orthorhombic bismuth tantalate [Pna2_1] (temperature: 300) was studied in ML-r²SCAN, where its isotropic average of the lattice thermal conductivity tensor at room temperature without isotopic disorder (phonon Boltzmann equation, r2SCAN meta-GGA) equals 2.22 W m⁻¹ K⁻¹.